Surrogate-model predictions for known or invented materials.

When La3Mg3Ir2Ag in P-62m, #189 is calculated with ML-r²SCAN, the bulk modulus B is 70 GPa.

When Sr6In9Ga6Te3As13 in Amm2, #38 is calculated with ML-r2SCAN+rVV10, the bulk modulus B is 53 GPa.

When Ba5Pd6As in Cmmm is calculated with ML-r²SCAN, the bulk modulus B is 46.3 GPa.

When Ca2AgSb4 in P-4m2, #115 is calculated with ML-r²SCAN, the bulk modulus B is 46.2 GPa.

We ran ML-r2SCAN+rVV10 on NdTiSi in I4/mmm and found that its bulk modulus B is 82 GPa.

When Hf2RuNiGa in Amm2, #38 is calculated with ML-r²SCAN, the bulk modulus B is 171 GPa.

We ran ML-r²SCAN on Sr2Au2Al3 in I-4, #82 and found that its bulk modulus B is 60 GPa.

When Hf4Nb7Ge5B4 in P4/mmm is calculated with ML-r²SCAN, the bulk modulus B is 187 GPa.

When Tb2Ge2Te in P3, #143 is calculated with ML-GGA-PBEsol, the bulk modulus B is 71 GPa.

When Sc6Mn9Po6As4 in P4mm, #99 is calculated with ML-r²SCAN, the bulk modulus B is 46.5 GPa.

We ran ML-r2SCAN+rVV10 on LaAgO2 in R32, #155 and found that its bulk modulus B is 95 GPa.

When Ag3TaS4 in P-43m is calculated with ML-r2SCAN+rVV10, the bulk modulus B is 25.3 GPa.